Approximate values from a learned model for materials that may not exist (not first-principles results)

At the ML-r²SCAN+rVV10 level, amorphous Sb53Ge13Te34 (remark: a learned potential made the glass) shows a modulus of elasticity in tension of 27.4 GPa.